Estimates from a network trained on simulations for materials that may not exist

With ML-r2SCAN, we obtain for the (112̄0) surface of Co₄Ni₃ in R3 a work function φ of 4.5 eV. Calculations on MgZr3S4 in P63/mmc with ML-r2SCAN yield a ρ(300 K) of 69 μΩ-cm.